{"compound": "Rb2NiS2", "space_group": "Immm", "method": "ML-r2SCAN with spin–orbit coupling", "conduction spin splitting [meV]": 0.0}
{"compound": "BaZnSeS", "space_group": "R3m", "method": "ML-r2SCAN with spin–orbit coupling", "conduction spin splitting [meV]": 0.0}
{"compound": "Sn6H10N8O5", "space_group": "P-3", "method": "ML-r2SCAN with spin–orbit coupling", "conduction spin splitting [meV]": 0.0}
{"compound": "Fe2ScSbS5", "space_group": "C2/m", "method": "ML-r2SCAN with spin–orbit coupling", "conduction spin splitting [meV]": 0.0}
{"compound": "SrBeSn2S6", "space_group": "C2/c", "method": "ML-r2SCAN with spin–orbit coupling", "conduction spin splitting [meV]": 0.0}
{"compound": "Na3In2(NbO4)3", "space_group": "C2/c", "method": "ML-r2SCAN with spin–orbit coupling", "conduction spin splitting [meV]": 0.0}
{"compound": "RbPb(HF2)F4", "space_group": "P-1", "method": "ML-r2SCAN with spin–orbit coupling", "conduction spin splitting [meV]": 0.0}
{"compound": "C12F15NO", "space_group": "P21", "method": "ML-r2SCAN with spin–orbit coupling", "conduction spin splitting [meV]": 0.0}
{"compound": "Bi3GaTe6", "space_group": "Cmc21", "method": "ML-r2SCAN with spin–orbit coupling", "conduction spin splitting [meV]": 129.2}
{"compound": "Li2HfSe3", "space_group": "C2/m", "method": "ML-r2SCAN with spin–orbit coupling", "conduction spin splitting [meV]": 0.0}
{"compound": "CaNaBiF6", "space_group": "P-31c", "method": "ML-r2SCAN with spin–orbit coupling", "conduction spin splitting [meV]": 0.0}
{"compound": "Li4HfSe4", "space_group": "I-42m", "method": "ML-r2SCAN with spin–orbit coupling", "conduction spin splitting [meV]": 4.2}